Approximate values from a learned model for real and hypothetical materials (not calculations)

When the AlAs0.5P0.5–AlAs0.75P0.25 heterointerface (substrate: Al0.4375Ga0.5625P(001)) is calculated with ML-HSE06 + spin-orbit coupling (remark: this method failed a lab check), the conduction band discontinuity ΔE_c (positive if higher in AlAs0.75P0.25) is 0.01 eV.
When the Hg0.125Mg0.875Se–In0.5Al0.5As0.5P0.5 heterointerface (substrate: In0.3125Ga0.6875P(001)) is calculated with ML-HSE06 + spin-orbit coupling (remark: this method failed a lab check), the conduction band discontinuity ΔE_c (positive if higher in In0.5Al0.5As0.5P0.5) is 0.23 eV.
When the Mg0.25Zn0.75O–In0.125Al0.875N heterointerface (substrate: In0.3125Al0.5625Ga0.125N(0001)) is calculated with ML-HSE06 + spin-orbit coupling (remark: this method failed a lab check), the conduction band discontinuity ΔE_c (positive if higher in In0.125Al0.875N) is 0.63 eV.
We ran ML-HSE06 + spin-orbit coupling on the GaSb–In0.3125Al0.6875Sb heterointerface (substrate: InP0.5625Sb0.4375(001)) (remark: this method failed a lab check) and found that its conduction band discontinuity ΔE_c (positive if higher in In0.3125Al0.6875Sb) is 0.57 eV.
When the Mg0.3125Zn0.6875O–Al0.5625Ga0.4375N heterointerface (substrate: Mg0.0625Zn0.9375O(0001)) is calculated with ML-HSE06 + spin-orbit coupling (remark: this method failed a lab check), the conduction band discontinuity ΔE_c (positive if higher in Al0.5625Ga0.4375N) is 0.54 eV.
We ran ML-HSE06 + spin-orbit coupling on the InP–In0.25Ga0.75P heterointerface (substrate: Ge(110)) (remark: this method failed a lab check) and found that its conduction band discontinuity ΔE_c (positive if higher in In0.25Ga0.75P) is 0.35 eV.
We ran ML-HSE06 + spin-orbit coupling on ZnSe/Zn0.625Cd0.375S0.8125Se0.1875 on ZnSe(110) (remark: this method failed a lab check) and found that its conduction band discontinuity ΔE_c (positive if higher in Zn0.625Cd0.375S0.8125Se0.1875) is -0.31 eV.
We ran ML-HSE06 + spin-orbit coupling on Al0.1875Ga0.8125As0.8125P0.1875/GaP on GaAs(001) (remark: this method failed a lab check) and found that its conduction band discontinuity ΔE_c (positive if higher in GaP) is -0.21 eV.
When Al0.75Ga0.25Sb/Hg0.25Mg0.75Se on InAs0.625P0.375(001) is calculated with ML-HSE06 + spin-orbit coupling (remark: this method failed a lab check), the conduction band discontinuity ΔE_c (positive if higher in Hg0.25Mg0.75Se) is -0.82 eV.
When the GaAs0.75Sb0.25–Si0.6875Ge0.3125 heterointerface (substrate: GaAs(001)) is calculated with ML-HSE06 + spin-orbit coupling (remark: this method failed a lab check), the conduction band discontinuity ΔE_c (positive if higher in Si0.6875Ge0.3125) is -0.38 eV.
We ran ML-HSE06 + spin-orbit coupling on the CdS0.375Te0.625–Cd0.0625Mg0.9375Se0.375Te0.625 heterointerface (substrate: ZnTe(001)) (remark: this method failed a lab check) and found that its conduction band discontinuity ΔE_c (positive if higher in Cd0.0625Mg0.9375Se0.375Te0.625) is 1.05 eV.
When GaAs0.25P0.75/GaAs0.75P0.25 on GaAs(001) is calculated with ML-HSE06 + spin-orbit coupling (remark: this method failed a lab check), the conduction band discontinuity ΔE_c (positive if higher in GaAs0.75P0.25) is 0.00 eV.
When In0.875Al0.125P/In0.6875Al0.3125As on AlSb(001) is calculated with ML-HSE06 + spin-orbit coupling (remark: this method failed a lab check), the conduction band discontinuity ΔE_c (positive if higher in In0.6875Al0.3125As) is -0.19 eV.
We ran ML-HSE06 + spin-orbit coupling on the In0.125Al0.8125Ga0.0625Sb–In0.875Al0.125As heterointerface (substrate: In0.375Al0.625As(001)) (remark: this method failed a lab check) and found that its conduction band discontinuity ΔE_c (positive if higher in In0.875Al0.125As) is -0.73 eV.
We ran ML-HSE06 + spin-orbit coupling on the Zn0.4375Cd0.3125Mg0.25S0.125Te0.875–AlSb heterointerface (substrate: Al0.5Ga0.5Sb(001)) (remark: this method failed a lab check) and found that its conduction band discontinuity ΔE_c (positive if higher in AlSb) is 0.34 eV.
We ran ML-HSE06 + spin-orbit coupling on the Al0.3125Ga0.6875P0.75Sb0.25–GaAs0.8125P0.1875 heterointerface (substrate: GaAs(001)) (remark: this method failed a lab check) and found that its conduction band discontinuity ΔE_c (positive if higher in GaAs0.8125P0.1875) is -0.07 eV.